All values below are estimates from a machine-learned model of what the named method would give, not calculations or measurements. Some random noise has been added.

For the (V_Ge + Alᵢ) complex in zinc-blende SiGe (compositionally ordered alloy), ML-predicted HSE06 gives the binding energy of the complex (energy cost of separating the pair) for neutral defects as about 4.42 eV.
[ML-predicted HSE06] The complex binding energy (positive if bound) for neutral pair from neutral constituents for C on O's site next to interstitial Pd in theta-Al2O3 (C2/m) is 3.4 eV.
Within the ML-predicted r²SCAN approximation, the segregation energy (negative when the best interface site is more stable than a site inside the semiconductor) for the Cl interstitial sitting between the Gd film and the Si (100) surface (remark: an idealized interface) takes the value -6.7 eV.
Q: What is the ML-predicted HSE06 pairing energy for neutral pair from neutral constituents (positive = bound) for P_Se–F_i in zinc selenide? A: 1.3 eV.
What does ML-predicted r²SCAN give for the segregation energy (final minus initial energy as the dopant leaves the semiconductor interior for the best interface site) of Al at an interstitial site where TaSi2 (CrSi2 type) meets Ge (111) (remark: an idealized interface)? -2.9 eV.
At the ML-predicted r²SCAN level, the segregation energy (minimum dopant energy over interface sites minus its energy within the semiconductor) for the a-Ta0.9Nb0.1O2.5/Si (100) heterointerface hosting the S interstitial (remark: an idealized interface; a learned potential made the glass) is -1.57 eV.
